crystal; method; conduction band discontinuity ΔEc (positive if higher in the film) [eV]
F-43m GaAs(100) covered by P42/mnm MgF2(100), coincidence cell 2; ML-r²SCAN+rVV10 with HSE06 band edges; 1.50